ML-HSE06 + spin-orbit coupling predicts that the junction between GaP0.125As0.875 and MgS, (001) orientation, at the in-plane lattice constant of GaAs0.75Sb0.25 (remark: this method failed a lab check) has a hole barrier from the first layer into the second of 2.43 eV. ML-HSE06 + spin-orbit coupling gives the junction between Ga0.8125In0.1875As and AlSb0.75As0.25, (001) orientation, at the in-plane lattice constant of GaAs (remark: this method failed a lab check) a hole barrier from the first layer into the second of -0.44 eV. ML-HSE06 + spin-orbit coupling gives the junction between GaSb0.3125As0.6875 and Al0.8125In0.1875As, (001) orientation, at the in-plane lattice constant of InP (remark: this method failed a lab check) a hole barrier from the first layer into the second of 0.70 eV. ML-HSE06 + spin-orbit coupling predicts that the junction between Cd0.6875Zn0.3125Se and Al0.1875In0.8125P, (001) orientation, at the in-plane lattice constant of In0.8125Ga0.1875P (remark: this method failed a lab check) has a hole barrier from the first layer into the second of -0.18 eV. ML-HSE06 + spin-orbit coupling predicts that the junction between InP0.625As0.375 and CdS, (001) orientation, at the in-plane lattice constant of GaSb (remark: this method failed a lab check) has a hole barrier from the first layer into the second of 0.98 eV. ML-HSE06 + spin-orbit coupling gives the junction between AlP0.4375As0.5625 and Ge, (001) orientation, at the in-plane lattice constant of Si0.03Ge0.97 (remark: this method failed a lab check) a hole barrier from the first layer into the second of -1.32 eV. ML-HSE06 + spin-orbit coupling gives AlAs0.875P0.125/Al0.0625Ga0.9375P on GaAs(001) (remark: this method failed a lab check) a hole barrier from the first layer into the second of -0.31 eV. ML-HSE06 + spin-orbit coupling gives the junction between ZnSe0.5625S0.4375 and Ga0.125In0.875P, (001) orientation, at the in-plane lattice constant of GaAs (remark: this method failed a lab check) a hole barrier from the first layer into the second of -0.68 eV. ML-HSE06 + spin-orbit coupling gives the junction between ZnTe and AlSb0.5As0.5, (110) orientation, at the in-plane lattice constant of InP0.5625Sb0.4375 (remark: this method failed a lab check) a hole barrier from the first layer into the second of -0.21 eV. ML-HSE06 + spin-orbit coupling predicts that the junction between Al0.625Ga0.375P0.3125Sb0.6875 and In0.6875Ga0.3125As0.9375Sb0.0625, (001) orientation, at the in-plane lattice constant of InP (remark: this method failed a lab check) has a hole barrier from the first layer into the second of 0.09 eV. ML-HSE06 + spin-orbit coupling predicts that the junction between GaSb0.5As0.5 and Al0.25In0.75As, (110) orientation, at the in-plane lattice constant of GaAs (remark: this method failed a lab check) has a hole barrier from the first layer into the second of 0.46 eV. ML-HSE06 + spin-orbit coupling gives the junction between HgTe and Ga0.125In0.875As, (001) orientation, at the in-plane lattice constant of GaSb (remark: this method failed a lab check) a hole barrier from the first layer into the second of 0.52 eV. ML-HSE06 + spin-orbit coupling gives the junction between Ga0.25Al0.75N and Ga0.625In0.375N, (0001) orientation, at the in-plane lattice constant of GaN (remark: this method failed a lab check) a hole barrier from the first layer into the second of -0.82 eV. ML-HSE06 + spin-orbit coupling predicts that the junction between In0.0625Al0.875Ga0.0625N and Al0.9375In0.0625N, (0001) orientation, at the in-plane lattice constant of Al0.1875Ga0.8125N (remark: this method failed a lab check) has a hole barrier from the first layer into the second of 0.03 eV. ML-HSE06 + spin-orbit coupling predicts that the junction between Ga0.75In0.25N and In0.125Al0.3125Ga0.5625N, (0001) orientation, at the in-plane lattice constant of ZnO (remark: this method failed a lab check) has a hole barrier from the first layer into the second of 0.29 eV. ML-HSE06 + spin-orbit coupling gives the junction between In0.625Ga0.375As0.25P0.75 and Hg0.3125Cd0.5625Mg0.125S, (001) orientation, at the in-plane lattice constant of ZnTe (remark: this method failed a lab check) a hole barrier from the first layer into the second of 0.85 eV. ML-HSE06 + spin-orbit coupling gives Si0.8125Ge0.1875/Si0.59375Ge0.40625 on Si0.5Ge0.5(001) (remark: this method failed a lab check) a hole barrier from the first layer into the second of -0.11 eV. ML-HSE06 + spin-orbit coupling gives the junction between Al0.875Ga0.125As0.5625P0.4375 and AlP0.4375As0.5625, (110) orientation, at the in-plane lattice constant of GaAs (remark: this method failed a lab check) a hole barrier from the first layer into the second of 0.08 eV. ML-HSE06 + spin-orbit coupling gives GaP0.125Sb0.875/Zn0.5Cd0.5Se0.5625Te0.4375 on GaSb(001) (remark: this method failed a lab check) a hole barrier from the first layer into the second of 0.97 eV. ML-HSE06 + spin-orbit coupling predicts that the junction between CdSe0.125S0.875 and InAs0.375P0.375Sb0.25, (001) orientation, at the in-plane lattice constant of InAs0.156P0.844 (remark: this method failed a lab check) has a hole barrier from the first layer into the second of -1.52 eV. ML-HSE06 + spin-orbit coupling predicts that the junction between ZnS and Al0.6875Ga0.3125As0.5625P0.4375, (001) orientation, at the in-plane lattice constant of GaAs (remark: this method failed a lab check) has a hole barrier from the first layer into the second of -0.93 eV. ML-HSE06 + spin-orbit coupling gives GaAs/Si0.25Ge0.75 on Si(001) (remark: this method failed a lab check) a hole barrier from the first layer into the second of -0.31 eV. ML-HSE06 + spin-orbit coupling predicts that the junction between Al0.4375In0.5625As and In0.4375Ga0.5625As0.0625P0.4375Sb0.5, (110) orientation, at the in-plane lattice constant of GaSb (remark: this method failed a lab check) has a hole barrier from the first layer into the second of -0.41 eV. ML-HSE06 + spin-orbit coupling predicts that the junction between Al0.25In0.75As and Al0.5In0.5P, (001) orientation, at the in-plane lattice constant of GaAs (remark: this method failed a lab check) has a hole barrier from the first layer into the second of 0.89 eV. ML-HSE06 + spin-orbit coupling predicts that the junction between In0.625Al0.375As0.25P0.75 and Al0.625Ga0.375As0.3125P0.6875, (001) orientation, at the in-plane lattice constant of Si0.5Ge0.5 (remark: this method failed a lab check) has a hole barrier from the first layer into the second of 0.25 eV. ML-HSE06 + spin-orbit coupling predicts that the junction between GaP0.875As0.125 and In0.25Al0.0625Ga0.6875P, (001) orientation, at the in-plane lattice constant of Al0.0625Ga0.9375As (remark: this method failed a lab check) has a hole barrier from the first layer into the second of 0.18 eV. ML-HSE06 + spin-orbit coupling predicts that the junction between InAs and AlSb0.3125As0.6875, (110) orientation, at the in-plane lattice constant of GaSb (remark: this method failed a lab check) has a hole barrier from the first layer into the second of -0.01 eV. ML-HSE06 + spin-orbit coupling predicts that the junction between In0.875Ga0.125As0.4375P0.5625 and Hg0.625Mg0.375Se0.75Te0.25, (001) orientation, at the in-plane lattice constant of Zn0.125Cd0.875Se (remark: this method failed a lab check) has a hole barrier from the first layer into the second of 0.15 eV. ML-HSE06 + spin-orbit coupling gives the junction between Ga0.5In0.5As and AlSb0.875As0.125, (110) orientation, at the in-plane lattice constant of InP (remark: this method failed a lab check) a hole barrier from the first layer into the second of -0.39 eV. ML-HSE06 + spin-orbit coupling predicts that the junction between GaAs and GaSb0.6875P0.3125, (001) orientation, at the in-plane lattice constant of Si0.25Ge0.75 (remark: this method failed a lab check) has a hole barrier from the first layer into the second of -0.76 eV. ML-HSE06 + spin-orbit coupling gives In0.4375Ga0.5625As0.25Sb0.75/AlAs0.4375Sb0.5625 on InP(001) (remark: this method failed a lab check) a hole barrier from the first layer into the second of 0.80 eV. ML-HSE06 + spin-orbit coupling gives the junction between Hg0.5Zn0.3125Mg0.1875Se and Cd0.625Hg0.375Se, (110) orientation, at the in-plane lattice constant of ZnTe (remark: this method failed a lab check) a hole barrier from the first layer into the second of -0.06 eV.